formula; symmetry; method; result
MnBaY2O6; P21/c; ML-r2SCAN+U; orientation-averaged linear expansion coefficient α(300 K) 8.7 10⁻⁶/K
Al2Mg6Sr; P4/mmm; ML-DFT (r2SCAN); orientation-averaged linear expansion coefficient α(300 K) 18.6 10⁻⁶/K
SrPdCd4; Cmcm; ML-DFT (r2SCAN); orientation-averaged linear expansion coefficient α(300 K) 19.7 10⁻⁶/K
Ga6Al4Ca5Sr5Sb6; Pm; ML-r2SCAN, quasi-harmonic to first order; mean linear thermal expansion coefficient at 300 K from r2SCAN 14.7 10⁻⁶/K
CaMg2Se3; Cc; ML-r2SCAN, quasi-harmonic to first order; mean linear thermal expansion coefficient at 300 K from r2SCAN 6.9 10⁻⁶/K
NbTaO5; P212121; ML-DFT (r2SCAN); orientation-averaged linear expansion coefficient α(300 K) 3.8 10⁻⁶/K
NbTi; Fd-3m; ML-DFT (r2SCAN); orientation-averaged linear expansion coefficient α(300 K) 7.5 10⁻⁶/K
Zn2BPN4; P42/mmc; ML-r2SCAN, quasi-harmonic to first order; mean linear thermal expansion coefficient at 300 K from r2SCAN 4.1 10⁻⁶/K
Ta3LiGe8; P6/mmm; ML-r2SCAN, quasi-harmonic to first order; mean linear thermal expansion coefficient at 300 K from r2SCAN 12.6 10⁻⁶/K
V4CdCuO12; P1; ML-r2SCAN, quasi-harmonic to first order; mean linear thermal expansion coefficient at 300 K from r2SCAN 5.4 10⁻⁶/K
AlCu2BS4; I-4; ML-r2SCAN, quasi-harmonic to first order; mean linear thermal expansion coefficient at 300 K from r2SCAN 8.5 10⁻⁶/K
ZnNiTi; P-62m; ML-DFT (r2SCAN); orientation-averaged linear expansion coefficient α(300 K) 11.6 10⁻⁶/K
ScSmCaSe4; P2/m; ML-r2SCAN, quasi-harmonic to first order; mean linear thermal expansion coefficient at 300 K from r2SCAN 12.0 10⁻⁶/K
barium cuprate (BaCuO2); P-3; ML-DFT (r2SCAN); orientation-averaged linear expansion coefficient α(300 K) 12.1 10⁻⁶/K
ruthenium monosilicide (RuSi); P213; ML-DFT (r2SCAN); orientation-averaged linear expansion coefficient α(300 K) 5.6 10⁻⁶/K
CaZrO3; Pnma; ML-r2SCAN, quasi-harmonic to first order; mean linear thermal expansion coefficient at 300 K from r2SCAN 8.4 10⁻⁶/K
Cu2PtSr; R3m; ML-DFT (r2SCAN); orientation-averaged linear expansion coefficient α(300 K) 13.7 10⁻⁶/K
TaSb; Cmcm; ML-DFT (r2SCAN); orientation-averaged linear expansion coefficient α(300 K) 7.9 10⁻⁶/K
CdBe3Po4; I-42m; ML-r2SCAN, quasi-harmonic to first order; mean linear thermal expansion coefficient at 300 K from r2SCAN 9.6 10⁻⁶/K
Ga3CuEr2; P3m1; ML-DFT (r2SCAN); orientation-averaged linear expansion coefficient α(300 K) 12.6 10⁻⁶/K
tantalum heminitride (Ta2N); P-3m1; ML-DFT (r2SCAN); orientation-averaged linear expansion coefficient α(300 K) 5.4 10⁻⁶/K
LiSc4O5; I4/m; ML-r2SCAN, quasi-harmonic to first order; mean linear thermal expansion coefficient at 300 K from r2SCAN 10.9 10⁻⁶/K
Cd3Mg2Se5; I-4m2; ML-r2SCAN+rVV10, quasi-harmonic to first order; mean linear thermal expansion coefficient at 300 K from r2SCAN 4.1 10⁻⁶/K
chalcopyrite CuBTe2; -; ML-DFT (r2SCAN); orientation-averaged linear expansion coefficient α(300 K) 9.9 10⁻⁶/K